ML estimates for known or invented materials:

- triclinic CsO₂₄P₃Rb₂V₆ [No. 2], (201) surface plane: ML-DFT-r2SCAN surface energy γ 0.3 J/m^2
- V₃W gate on a-HfO₂: ML-DFT-r2SCAN (remark: a learned potential made the glass) work of separation with slabs frozen at the interface geometry 3.5 J/m^2
- orthorhombic AlBa₃GaGe₂ [No. 44]: ML-DFT-r2SCAN shear elastic modulus 24 GPa
- tantalum lanthanum hafnium oxide glass (Ta₀.₅₆La₀.₂₈Hf₀.₁₆O₂.₁₄): ML-r2SCAN with HSE06's shift (remark: a learned potential made the glass; this method failed a lab check) predicted Tauc bandgap Eg 4.9 eV
- tetragonal BeCdGe₂Sb₄ [No. 82], temperature: 300: ML-DFT-r2SCAN lattice contribution to the thermal conductivity at 300 K (directional average, single isotope per element, r2SCAN + BTE) 12 W/mK
- In₀.₅Al₀.₁₈₇₅Ga₀.₃₁₂₅As/InP heterostructure grown on GaP₀.₅₆₂₅Sb₀.₄₃₇₅(001): ML-HSE06 + spin-orbit coupling (remark: this method failed a lab check) electron barrier from In₀.₅Al₀.₁₈₇₅Ga₀.₃₁₂₅As into InP 0.1 eV
- CuGa₂/GaN(10-10) interface: ML-DFT-r2SCAN interfacial energy σ 1.1 J/m^2
- Si0.46875Ge0.53125/Si0.4375Ge0.5625 on Si0.46875Ge0.53125(110): ML-HSE06 + spin-orbit coupling (remark: this method failed a lab check) hole barrier from Si₀.₄₆₈₇₅Ge₀.₅₃₁₂₅ into Si₀.₄₃₇₅Ge₀.₅₆₂₅ 0.0 eV